Surrogate-model predictions for known or invented materials.

When GaHfN in Pmn2₁ is calculated with ML-r²SCAN, the estimated band gap Eg is 0.00 eV.
We ran ML-r²SCAN on AuMg₆Pt₅ in Cmmm and found that its estimated band gap Eg is 0.00 eV.
We ran ML-r²SCAN on CuF₇NaO₇PdZr₄ in P4/nmm and found that its estimated band gap Eg is 0.66 eV.
When Cs₂O₆SrTi₂ in I4/mmm is calculated with ML-r²SCAN, the estimated band gap Eg is 2.22 eV.
When NiCu3Si8 in Pm-3m is calculated with ML-LDA, the estimated band gap Eg is 0.00 eV.
When Co₂Pd₃Sb in Cmc2₁ is calculated with ML-r²SCAN, the estimated band gap Eg is 0.00 eV.
We ran ML-r²SCAN on AlH₄K in P4/mmm and found that its estimated band gap Eg is 2.76 eV.
When H₈NaRb₃Zn₂ in P1̄ is calculated with ML-r²SCAN, the estimated band gap Eg is 4.36 eV.
We ran ML-r2SCAN+rVV10 on AgAlSeTe in P1 and found that its estimated band gap Eg is 1.68 eV.
When CoPd₂Sc₈ in C2/m is calculated with ML-r²SCAN, the estimated band gap Eg is 0.00 eV.
When Mn2IrN in P-6m2 is calculated with ML-r²SCAN, the estimated band gap Eg is 0.00 eV.
We ran ML-r²SCAN on AuIn₄Pd₅ in P4/mmm and found that its estimated band gap Eg is 0.00 eV.